* SrGeO₃(O₂) [P1̄, No. 2]: ML-r2SCAN+U bulk modulus 68 GPa
* Fm-3m Cu(100) on R-3c TeO3(11-20), fit 2: ML-r2SCAN+rVV10 with HSE06 band edges (remark: this method failed a lab check) Schottky barrier to the conduction band -0.19 eV
* Bi [R3̄m, No. 166], single nickel impurity atom: ML-r2SCAN+rVV10 solution energy E_sol (elemental solute reference) 1.80 eV
* RuW/a-ZrO₂, with 4.5 O/nm² at the interface: ML-r2SCAN (remark: a learned potential made the glass; this method failed a lab check) EWF 4.50 eV
* GeSiTeSe glass (atomic ratio Ge:Si:Te:Se = 20:39:11:30): ML-r2SCAN+rVV10 (remark: a learned potential made the glass) density 3.93 g/cc
* Ba5SrO6 [C2/m], (010) surface, from the bulk band edges: ML-r2SCAN IP 3.02 eV
* PbMo₂(SeO₃)₄ [P2/m, No. 10]: ML-r2SCAN optical dielectric constant 4.32
* BaVO₃Cl [Pnma, No. 62]: ML-r2SCAN optical dielectric constant 3.89